crystal  functional  remark  valence-band edge of the film above that of the substrate [eV]
rhombohedral Ba<sub>3</sub>Nb<sub>2</sub>O<sub>8</sub>(0001)/rhombohedral RbTmS<sub>2</sub>(0001) stack  ML-r2SCAN+rVV10 with HSE06 band edges  4f levels left out  -2.15